1L-MoSe2/Pb(111) | ML-r2SCAN+rVV10 | Wad (unrelaxed) 0.43 J/m²
trigonal ZnSiGeN (P321) | ML-DFT (r2SCAN) | elastic shear modulus 60 GPa